Estimates from a network trained on simulations for materials that may not exist:

When MoV3Sb2(SiO4)6 in P1 is calculated with ML-hybrid DFT (HSE06), the estimated E_gap is 1.68 eV.

When the (0001) surface of Y2PtZn16 in P3 is calculated with ML-DFT (r2SCAN), the surface energy per unit area is 1.17 J m⁻².

We ran ML-DFT (r2SCAN) on Pt/Ge site exchange in Y3Ag2Sn4Ge9Pt24 in C2/m (charge: 0) and found that its E_f (close antisite pair) is 1.36 eV.

We ran an ML model of a dielectric-dependent hybrid + SOC on the junction between β-In0.5Al1.5O3 and β-AlGa0.5In0.5O3, pseudomorphic on β-Al0.25Ga1.75O3(010) (remark: this method failed a lab check) and found that its band offset VBM(β-Al1.5In0.5O3) − VBM(β-AlIn0.5Ga0.5O3) is -0.19 eV.